Within ML-r²SCAN+rVV10, the Pd (111)/ZrN (110) (rock salt structure) interface (remark: this method failed a lab check) is found to have an interface separation energy of 3.86 J/m2. Within ML-r²SCAN, Ba₂PdSi (space group Amm2, #38) is found to have a bare plasma frequency ω_pl of 2.11 eV. Within ML-HSE06, TlMgPO4·6H2O (space group F-43m) is found to have a predicted E_g of 6.00 eV. Within ML-r²SCAN, Bi in Ag at 750 K is found to have a grain boundary segregation free energy of -0.31 eV. an orthorhombic CaTi₂O₄ (001)/rhombohedral BaSnF₆ (112̄0) Schottky contact was studied in ML-r²SCAN+rVV10 with HSE06 band edges (remark: this method failed a lab check), where its E_c − E_F at the interface equals 0.52 eV. Within ML-r²SCAN, the (10-11) surface of Ga2S3 (space group P61) (from the bulk band edges) is found to have an E_vac − E_VBM of 6.30 eV. Within an ML model of a dielectric-dependent hybrid+SOC, the interface of SrGeO₃ with KNbO₃ grown on KTaO₃(001) (remark: this method failed a lab check) is found to have a band offset VBM(SrGeO₃) − VBM(KNbO₃) of 0.22 eV. ZnP2 (space group Cmce) was studied in ML-r²SCAN (remark: without LO-TO splitting), where its highest Γ-point phonon frequency equals 479 cm^-1. VF₅ (vanadium pentafluoride) (space group Pnma, #62) was studied in ML-r²SCAN, where its formation energy from the elements equals -2.94 eV atom⁻¹. La₃In₄Te (space group I4/mcm, #140) was studied in ML-r²SCAN, where its electron-phonon resistivity at 300 K equals 103 μΩ cm. The (12-3) surface of Sr3Mn4ReRhO15 (space group P1) (from the bulk band edges) was studied in ML-HSE06, where its E_vac − E_VBM equals 5.88 eV. EuGdAgTe3 (space group R32) was studied in ML-r²SCAN, where its electron-phonon resistivity at 300 K equals 80 μΩ cm. Sc4Hf3NbN8 (space group R-3m) was studied in ML-r²SCAN, where its predicted E_g equals 0.00 eV. Pb(001) on TaN(11−20) (ε-TaN structure) was studied in ML-r²SCAN+rVV10 (remark: this method failed a lab check), where its interface separation energy equals 0.80 J/m2. Sr₂VCu₂Rh (space group R3m, #160) was studied in ML-r²SCAN, where its compression modulus equals 46.2 GPa. The (100) face of TiAl₃N₄ (space group Pm3̄m, #221) was studied in ML-r²SCAN, where its surface energy equals 1.47 J/m2. Within ML-r²SCAN, LaIr₅ on a N-terminated diamond (111) substrate is found to have an interface energy E_int of 4.11 J/m2. Sr₄IrNi₄ (space group I4/mmm, #139) was studied in ML-r²SCAN, where its predicted E_g equals 0.00 eV. CaLuFe₄Ge₂C₂ (space group C2/m, #12) was studied in ML-r²SCAN, where its predicted E_g equals 0.00 eV. Within ML-r²SCAN, the (001) surface of Cu3Pd3SeS2 (space group P-4m2) is found to have a surface energy of 0.45 J/m2. Within ML-r²SCAN, La3CoGaS7 (space group P63) is found to have a predicted E_g of 0.79 eV. CrB-type TaB (001) on cubic GaAs (100), lattice match 2 was studied in ML-r²SCAN+rVV10 (remark: this method failed a lab check), where its work of separation per unit area equals 2.81 J/m2. Within an ML model of a learned potential, La₀.₆₁Si₀.₃₉O₁.₅₂₃N₀.₁₁₅ glass is found to have a density of 5.10 g/cm^3. A neutral vacancy on the Rh sublattice (V_Rh) in RhAs₂ (rhodium diarsenide) (space group P6₃/mmc, #194) (Rh-rich) was studied in ML-r²SCAN+rVV10, where its formation energy equals 3.12 eV.